Estimates, from a fitted model

Columns: ML-estimated band gap [eV]; ML-estimated bulk modulus B [GPa]; ML-estimated enthalpy of formation [eV per atom]; ML-estimated thermal conductivity [W/(m K)]; ML-estimated volume per atom V₀ [Å³]
N66Sm | 6.49 3.9 0.17 1.57 19.4
Ho3Mg0.5SiS6.72Se0.28 | 2.65 75 -1.87 0.98 21
Mo4Rh2Pb9O21 | 2.09 46 -1.51 1.07 15.6
Fe1.6Ni1.4P2O8 | 3.32 90 -2.09 3.23 11.0
CsSb0.99P0.01S2O8 | 4.62 21 -1.68 1.33 16.2
K2TlGa3Se6 | 2.05 23 -0.94 0.73 28
K0.8Fe1.6Se1.8Te0.2 | 0.60 25 -0.71 1.50 24
CI3K | 2.60 10 -0.38 0.62 37
Al0.23In0.02Ga0.7275B0.0225N | 3.75 200 -0.91 17.0 11.2
Sn0.99Ge0.01Se (Pnma, orthorhombic) | 0.88 33 -0.45 1.46 27
Ca9MoNb3O24Sm3 | 3.50 120 -3.27 1.54 13.4
Ca2InO6V | 2.83 140 -2.78 2.84 12.2
Gd0.02Cd0.98O | 2.54 150 -1.38 5.9 13.1
AsPbSe3 | 1.19 35 -0.28 0.63 26
Ca12Ni17O29 | 3.54 140 -2.11 9.7 10.9
Ge0.51TePb0.49 | 0.49 31 -0.28 0.76 31
EuS4Tl2Zr | 1.46 43 -1.48 0.81 26
Hf3LaN5 | 1.72 190 -1.86 4.52 13.3
Cl12K4MnOs | 1.98 16 -1.53 0.78 27
Fe0.1Co0.9H2O2 | 3.05 58 -1.14 3.99 8.1
MgCs2GeS4 | 3.60 20 -1.32 0.92 31
Li3Ga3Sn6.5Ge0.5S20 | 2.67 30 -0.77 1.41 23
Ca3Cl7P2Re | 2.32 27 -1.84 0.93 25
Na2SSe3SnZn | 2.14 28 -0.90 0.87 26
GdKSe2 | 3.10 38 -1.98 2.30 29
N4Sc3Tb | 1.31 210 -2.07 8.7 12.1
Ag2S4SnSr | 1.59 40 -0.86 0.63 24
KCuBr2.6Cl0.4 (Pnma, orthorhombic) | 1.82 16 -1.16 0.65 28
KTe2Y | 2.44 30 -1.61 2.20 35
BaCuDyS3 | 2.33 58 -1.95 1.29 23
CuO2V | 1.76 150 -1.87 5.0 10.9
Ca0.9Eu0.1F2 | 6.57 80 -4.23 4.03 13.9